Output of a DFT surrogate for possibly hypothetical materials (not first-principles results):

According to ML-r2SCAN meta-GGA, NiCuAuZn (Pmmm) has a ΔE_f of -0.1 eV atom⁻¹.